{"formula": "SrIrO3", "sg": "Cmcm", "xc": "ML-r2SCAN meta-GGA", "plasma energy [eV]": 1.52}
{"formula": "orthorhombic B8 C4 Cr3 Sc2 Ti2 W5", "sg": "Amm2", "xc": "ML-DFT (PBEsol)", "shear modulus [GPa]": 200}
{"formula": "CsAuI2Br", "sg": "I4/mmm", "xc": "ML-r2SCAN+rVV10", "electron effective mass m* [m_e]": 0.154}
{"formula": "P63/mmc Ti(0001) on F-43m AlAs(110)", "xc": "ML-r2SCAN+rVV10 with HSE06 band edges", "remark": "this method failed a lab check", "Schottky barrier height for electrons [eV]": 0.63}
{"formula": "Yb3Co4Ni17", "sg": "Cmmm", "xc": "ML-r2SCAN meta-GGA", "K0 [GPa]": 164}
{"formula": "orthorhombic Cl4 H2 O2 Rb2 Se1", "sg": "Cmc2₁", "case": "(310)-oriented surface", "xc": "ML-r2SCAN+U", "ionisation energy [eV]": 6.35}
{"formula": "Fd-3m C(110) on R3m MoS2(0001)", "xc": "ML-r2SCAN+rVV10", "remark": "this method failed a lab check", "interfacial work of separation [J m⁻²]": 0.36}
{"formula": "ZnO(101̄0)–Ta₂Co interface", "xc": "ML-r2SCAN with HSE06 band edges", "remark": "this method failed a lab check", "Schottky barrier height for electrons [eV]": -0.27}
{"formula": "trigonal Al2 Os2 Si1", "sg": "P3̄m1", "xc": "ML-r2SCAN meta-GGA", "estimated band gap [eV]": 0.00}
{"formula": "orthorhombic Bi1 Se10 V2", "sg": "P2₁2₁2", "xc": "ML-r2SCAN+D4", "shear modulus [GPa]": 10.5}
{"formula": "amorphous 38.5HfO₂–33.2ZrO₂–21.4TiO₂–7Y₂O₃ (mol%)", "xc": "ML-r2SCAN meta-GGA", "remark": "a learned potential made the glass", "εs": 22.2}
{"formula": "tetragonal Ag2 O2 S1 Se1 Y2", "sg": "P4mm", "xc": "ML-r2SCAN meta-GGA", "mh* [m_e]": 0.80}
{"formula": "hexagonal Ba12 Li3 Pd4 Th2", "sg": "P6₃", "xc": "ML-r2SCAN meta-GGA", "shear modulus [GPa]": 6.5}
{"formula": "Au2InIrO4", "sg": "P2", "case": "(101) surface", "xc": "ML-r2SCAN meta-GGA", "ionisation energy [eV]": 5.24}
{"formula": "monoclinic Ge1 S3 Si1", "sg": "P2₁/c", "case": "(010)-oriented surface, from the bulk band edges", "xc": "ML-HSE06 hybrid DFT", "ionisation energy [eV]": 6.31}
{"formula": "tetragonal Ag1 Cd1 Cu1 Sn1 Te4", "sg": "I4̄", "case": "vacancy on the Cu sublattice (V_Cu), in the growth that favours it most", "xc": "ML-r2SCAN+rVV10 with HSE06 band edges", "remark": "further charges may be stable", "ΔHf (EF = E_VBM + Eg/2) [eV]": 0.14}